Output of a DFT surrogate for real and hypothetical materials

LaPd₃Ag₂ (#63) / ML-DFT (r2SCAN) / imaginary part of the relative permittivity at 633 nm 17.5